Properties predicted by machine learning for real and hypothetical materials:

PdGa(100) [P2<sub>1</sub>3]/CaO(100) [Fm-3m] interface / ML-r2SCAN+rVV10 with HSE06 band edges (remark: this method failed a lab check) / electron barrier height: 2.47 eV
Cu(001)/LiF(001) interface / ML-r2SCAN+rVV10 (remark: this method failed a lab check) / W<sub>sep</sub>: 0.37 J/m^2
ZrB<sub>2</sub>/CdTe(001) / ML-r²SCAN / γ<sub>int</sub>: 1.64 J/m^2
SrCa on amorphous ZrO2 / ML-r²SCAN (remark: a learned potential made the glass) / work per unit area to separate the interface without relaxation: 3.18 J/m^2
ZrW<sub>6</sub>Mo<sub>5</sub> intermetallic (#71) / ML-r²SCAN / Drude plasma energy ħΩ_p: 6.13 eV
Cu<sub>2</sub>Sb<sub>3</sub>Te<sub>8</sub>Se<sub>4</sub>N<sub>4</sub> (#123) / ML-r²SCAN / shear modulus of elasticity: 14.6 GPa
AuRhSnSe<sub>3</sub> (gold rhodium tin selenide) (#63) / ML-GGA-PBEsol / shear modulus of elasticity: 23.5 GPa
Ti<sub>4</sub>C<sub>2</sub>PS (#187) / ML-r2SCAN+rVV10 / Drude plasma energy ħΩ_p: 3.43 eV
K<sub>3</sub>Fr<sub>4</sub>Lu<sub>7</sub>SnO<sub>16</sub> (#160) / ML-HSE (remark: without LO-TO splitting) / highest-frequency Γ mode without LO–TO splitting: 639 cm^-1
glassy Zr<sub>0.43</sub>Bi<sub>0.3</sub>La<sub>0.2</sub>B<sub>0.07</sub>O<sub>1.715</sub> / ML-r²SCAN (remark: a learned potential made the glass) / static dielectric constant ε<sub>0</sub>: 23.8
interface of Ge<sub>0.625</sub>Si<sub>0.375</sub> with Si on a (001) AlAs<sub>0.9375</sub>P<sub>0.0625</sub> substrate / ML-HSE06 with spin–orbit coupling (remark: this method failed a lab check) / conduction band offset of Si with respect to Si<sub>0.375</sub>Ge<sub>0.625</sub>: -0.54 eV
Cs<sub>6</sub>Ta<sub>5</sub>ReOCl<sub>2</sub>F<sub>32</sub> (#2) / ML-r2SCAN+rVV10 / compression modulus: 18.0 GPa
MgBe<sub>4</sub>Se<sub>5</sub> (magnesium beryllium selenide) (#2) / ML-r²SCAN / compression modulus: 68 GPa
Ba2P2S6 (P21/c) / ML-r2SCAN+rVV10 (remark: without LO-TO splitting) / highest-frequency Γ mode without LO–TO splitting: 611 cm^-1
ordered Sn<sub>0.5</sub>Si<sub>0.5</sub> (#216), (110) slab / ML-RPBE / DFT-RPBE adsorption energy E<sub>ads</sub> of N: 0.01 eV
HfSi2 on Ge(111) / ML-r²SCAN / γ<sub>int</sub>: 0.72 J/m^2
Y<sub>3</sub>MgAg intermetallic (#63), (100) slab / ML-r²SCAN / work function φ: 3.31 eV
Ge(SeO<sub>3</sub>)<sub>2</sub> (#205), substitutional nitrogen on the oxygen site (N<sub>O</sub>) / ML-HSE (remark: further charges may be stable) / ε(0/-) − E<sub>v</sub>: 2.56 eV
CsKSr<sub>2</sub>Ca<sub>2</sub>Ir<sub>4</sub> (#25), neutral iridium-site vacancy (V<sub>Ir</sub>), Ir-rich chemical potentials / ML-r²SCAN / formation energy: 0.72 eV
MgAl<sub>4</sub>O<sub>7</sub> (magnesium aluminum oxide) (#15), Al_Mg–Mg_Al double antisite, charge: 0 / ML-r²SCAN / formation energy of a close antisite pair: 1.50 eV
glassy P<sub>24</sub>Sb<sub>27</sub>Se<sub>14</sub>Te<sub>35</sub> / ML-r2SCAN+rVV10 (remark: a learned potential made the glass) / E: 22.2 GPa
C<sub>11</sub>H<sub>10</sub>Hf<sub>2</sub>O<sub>5</sub>S (#2) / ML-HSE / predicted band gap: 3.88 eV
AsBi₈Sn₃Tb (Pm) / ML-r2SCAN+rVV10 / formation energy per atom: -0.14 eV/atom
β-Al0.5In0.5GaO3/β-In0.25Ga1.75O3 on β-Al0.5In0.25Ga1.25O3(010) / an ML model of a dielectric-dependent hybrid with spin–orbit coupling (remark: this method failed a lab check) / conduction band offset of β-In<sub>0.25</sub>Ga<sub>1.75</sub>O<sub>3</sub> with respect to β-Al<sub>0.5</sub>In<sub>0.5</sub>GaO<sub>3</sub>: -0.13 eV
glassy Ba<sub>39</sub>Ge<sub>14</sub>Se<sub>47</sub> / ML-r2SCAN+rVV10 (remark: a learned potential made the glass) / gravimetric density: 5.08 g/cm^3
AgGeAuF<sub>6</sub> (#102), (100) slab, from the bulk band edges / ML-HSE / VBM depth below vacuum: 7.98 eV
CaMg2Au2As2 (R-3m) / ML-r²SCAN / Drude plasma energy ħΩ_p: 3.08 eV
CsRbPdS<sub>2</sub> (cesium rubidium palladium sulfide) (#44) / ML-HSE / predicted band gap: 2.20 eV
ZnSiSbP (#9), (010) slab / ML-r²SCAN / VBM depth below vacuum: 5.16 eV
Ag<sub>2</sub>MgSiSe<sub>2</sub>Te<sub>2</sub> (#42) / ML-r²SCAN / ε<sub>inf</sub>: 7.24
F₆InSc (P-3) / ML-r2SCAN+U (remark: without LO-TO splitting) / highest-frequency Γ mode without LO–TO splitting: 612 cm^-1
Ba6GaSi4Se13 (Cmc21) / ML-HSE (remark: without LO-TO splitting) / highest-frequency Γ mode without LO–TO splitting: 495 cm^-1